crystal & space group & functional & result \\
\hline
MgPtSn$_{2}$ & R3m & ML-r2SCAN & reflectivity at the bottom of the spectral dip 52 % \\
NiTa2O6 & P321 & ML-r²SCAN+U & equivalent Debye temperature for the first phonon frequency moment 723 K \\
C$_{10}$H$_{12}$O$_{14}$Bi$_{2}$ & P$\bar{1}$ & ML-r²SCAN+rVV10 & predicted slope of the minimum direct gap vs. ln(V/V$_{0}$) 1.1 eV \\
cubic sodium bromide (100) covered by tetragonal tellurium dioxide (100) & - & ML-r²SCAN+rVV10 & interface dipole -0.5 eV \\
ThBi$_{2}$S$_{6}$ & C222$_{1}$ & ML-r²SCAN+SOC & spin-splitting energy ΔE (CB) 105 meV \\
Y$_{2}$Pt$_{4}$GaAl$_{3}$ & P$\bar{4}$m2 & ML-r2SCAN & worst-axis ρ$_{0λ}$ 32 ×10⁻¹⁶ Ω m² \\
Ca$_{16}$Sn$_{4}$Bi$_{3}$Sb$_{9}$ & R$\bar{3}$m & ML-r2SCAN & cohesive energy including spin-orbit coupling 3.3 eV/atom \\
Si$_{3}$H$_{3}$MnNaO$_{6}$ & P2$_{1}$3 & ML-r²SCAN+U+rVV10 and HSE06 & maximum longitudinal piezoelectric strain coefficient 3 pC/N \\
Rb$_{3}$Mg$_{2}$NpSe$_{6}$ & C2/m & ML-r2SCAN & energy separation to the next conduction band of the same spin 0.0 eV \\
RhNb$_{2}$CrTe$_{8}$ & P$\bar{3}$m1 & ML-r2SCAN & min(E$_{non}$-FM) − E$_{FM}$ -4 meV per magnetic atom \\
Ra$_{2}$Al$_{2}$O$_{5}$ & R3m & ML-r2SCAN & predicted ∂E$_{g}$/∂(ln V) -4.3 eV \\
Mn$_{6}$TeH$_{9}$C$_{3}$NCl & P$\bar{1}$ & ML-r²SCAN+rVV10 & valence band DOS mass 6 m₀ \\